compound, space group, functional, interband ε2 (0.5 eV)
Hf2ZrIn2, P-3m1, ML-r²SCAN, 45